formula & method & remark & result \\
\hline
TiO2(100) [P42/mnm]/cubic Ge(111) & ML-r2SCAN+rVV10 with HSE06 band edges & - & conduction band lineup (TiO2 measured from Ge) -0.20 eV \\
orthorhombic MoO3(100)/rhombohedral KErTe2(10-14) & ML-r2SCAN+rVV10 with HSE06 band edges & 4f levels left out & conduction band lineup (MoO3 measured from KErTe2) -1.55 eV \\
cubic Mg2Si(111)/cubic Ge(110) & ML-r2SCAN+rVV10 with HSE06 band edges & - & conduction band lineup (Mg2Si measured from Ge) -0.64 eV \\
hexagonal Li3P(0001)/rhombohedral Bi2GeTe4(0001) & ML-r2SCAN+rVV10 with HSE06 band edges & - & conduction band lineup (Li3P measured from Bi2GeTe4) 1.52 eV \\
hexagonal Li3As(0001)/cubic Ge(111) & ML-r2SCAN+rVV10 with HSE06 band edges & - & conduction band lineup (Li3As measured from Ge) -0.21 eV \\
hexagonal MoS2(0001)/monoclinic Ba2ZnO3(001) & ML-r2SCAN+rVV10 with HSE06 band edges & - & conduction band lineup (MoS2 measured from Ba2ZnO3) -2.81 eV \\
cubic BN(111)B/rhombohedral KDyS2(0001) & ML-r2SCAN+rVV10 with HSE06 band edges & 4f levels left out & conduction band lineup (BN measured from KDyS2) 1.68 eV \\
P-3m1 CaZn2As2(10-11) on Pm-3m KMnF3(100) & ML-r2SCAN+rVV10 with HSE06 band edges & - & conduction band lineup (CaZn2As2 measured from KMnF3) -1.26 eV \\
P42/mnm GeO2(101) on I-42d CuInS2(101) & ML-r2SCAN+rVV10 with HSE06 band edges & - & conduction band lineup (GeO2 measured from CuInS2) 0.04 eV \\
cubic BN(110)/orthorhombic Sr2Sn(100) & ML-r2SCAN+rVV10 with HSE06 band edges & - & conduction band lineup (BN measured from Sr2Sn) 1.06 eV \\
rhombohedral Ba2NF(0001)/tetragonal CdZnTe2(112) [zincblende (110)] & ML-r2SCAN+rVV10 with HSE06 band edges & - & conduction band lineup (Ba2NF measured from CdZnTe2) 0.98 eV \\
hexagonal Si3N4(10-10)/orthorhombic MgSiN2(010) & ML-r2SCAN+rVV10 with HSE06 band edges & - & conduction band lineup (Si3N4 measured from MgSiN2) 0.77 eV \\